| formula | method | remark | Young's modulus [GPa] |
|---|---|---|---|
| amorphous C75H4Si21 (density 2.014 g/cm³) | ML-r2SCAN+rVV10 | a learned potential made the glass | 154 |
| amorphous Zr75Co18Ni7 | ML-r2SCAN | a learned potential made the glass; the modulus is about 15% above a fully relaxed glass's | 70 |
| amorphous La55Ni45 oxide | ML-r2SCAN+rVV10 | a learned potential made the glass | 81 |
| amorphous Si36Mg25La24Al15 oxynitride with 37% N | ML-r2SCAN+rVV10 | a learned potential made the glass | 115 |
| amorphous Ge12Si23Te65 (at.%) | ML-r2SCAN+rVV10 | a learned potential made the glass | 18.4 |
| amorphous Si43Ge19S38 | ML-r2SCAN+rVV10 | a learned potential made the glass | 51.5 |
| amorphous W90B5Hf5 at 3.046 g/cm³ | ML-r2SCAN+rVV10 | a learned potential made the glass | 396 |
| amorphous ZrO2–HfO2–Al2O3–GeO2 (44.9 mol% ZrO2, 29.2 mol% HfO2, 12.4 mol% Al2O3, 13.5 mol% GeO2) | ML-r2SCAN+rVV10 | a learned potential made the glass | 135 |
| amorphous Si18B13C63O6 (at.%, density 2.525 g/cm³) | ML-r2SCAN+rVV10 | a learned potential made the glass | 242 |
| amorphous ZrO2–PbO (85 mol% ZrO2, 15 mol% PbO) | ML-r2SCAN+rVV10 | a learned potential made the glass | 113 |
| amorphous Mo67Sc33 oxynitride with 24% N | ML-r2SCAN+rVV10 | a learned potential made the glass | 105 |
| amorphous Si0.69B0.31O0.96N0.59 | ML-r2SCAN+rVV10 | a learned potential made the glass | 104 |
| amorphous W55N18Te27 (at.%) | ML-r2SCAN | a learned potential made the glass; the modulus is about 15% above a fully relaxed glass's | 88 |
| amorphous Hf65Zn35 oxynitride with 19% N | ML-r2SCAN+rVV10 | a learned potential made the glass | 135 |
| amorphous Ga23Te45Se32 | ML-r2SCAN+rVV10 | a learned potential made the glass | 23.1 |
| amorphous Al2O3–TiO2–Y2O3 (45.5 mol% Al2O3, 37.4 mol% TiO2, 17.1 mol% Y2O3) | ML-r2SCAN+rVV10 | a learned potential made the glass | 133 |
| amorphous GeO2–B2O3–ZrO2 (60.8 mol% GeO2, 17 mol% B2O3, 22.2 mol% ZrO2) | ML-r2SCAN+rVV10 | a learned potential made the glass | 54 |
| amorphous SnO2–Ga2O3–HfO2–ZnO (52.6 mol% SnO2, 14.3 mol% Ga2O3, 19.4 mol% HfO2, 13.7 mol% ZnO) | ML-r2SCAN+rVV10 | a learned potential made the glass | 129 |
| amorphous In82Fe18 oxide | ML-r2SCAN+rVV10 | a learned potential made the glass | 108 |
| amorphous Mg18Si21Se61 (at.%) | ML-r2SCAN+rVV10 | a learned potential made the glass | 24.0 |
| amorphous ZnO–CaO–Ga2O3 (77.7 mol% ZnO, 18.7 mol% CaO, 3.6 mol% Ga2O3) | ML-r2SCAN+rVV10 | a learned potential made the glass | 84 |
| amorphous SiO2–B2O3–Al2O3 (81 mol% SiO2, 10.7 mol% B2O3, 8.3 mol% Al2O3) | ML-r2SCAN+rVV10 | a learned potential made the glass | 61 |
| amorphous Si61C24O6H9 (at.%, density 3.021 g/cm³) | ML-r2SCAN+rVV10 | a learned potential made the glass | 221 |
| amorphous Bi30Al22Ag9Se39 | ML-r2SCAN+rVV10 | a learned potential made the glass | 35.4 |
| amorphous HfO2–Ta2O5–Ga2O3 (76.5 mol% HfO2, 20.4 mol% Ta2O5, 3.1 mol% Ga2O3) | ML-r2SCAN+rVV10 | a learned potential made the glass | 129 |
| amorphous Zr76Nb24 (at.%) | ML-r2SCAN | a learned potential made the glass; the modulus is about 15% above a fully relaxed glass's | 66 |
| amorphous W57Ir33Al10 (at.%) | ML-r2SCAN | a learned potential made the glass; the modulus is about 15% above a fully relaxed glass's | 215 |
| amorphous HfO2–SiO2–CaO–ZrO2 (59 mol% HfO2, 24 mol% SiO2, 8 mol% CaO, 9 mol% ZrO2) | ML-r2SCAN+rVV10 | a learned potential made the glass | 117 |
| amorphous Al0.34B0.34Si0.32O0.44N0.81 | ML-r2SCAN+rVV10 | a learned potential made the glass | 172 |
| amorphous Y64Ti29Mo7 oxide | ML-r2SCAN+rVV10 | a learned potential made the glass | 114 |
| amorphous GeO2–Al2O3–MgO (51.6 mol% GeO2, 25.8 mol% Al2O3, 22.6 mol% MgO) | ML-r2SCAN+rVV10 | a learned potential made the glass | 108 |
| amorphous Si74Al16Y10 oxynitride with 20% N | ML-r2SCAN+rVV10 | a learned potential made the glass | 107 |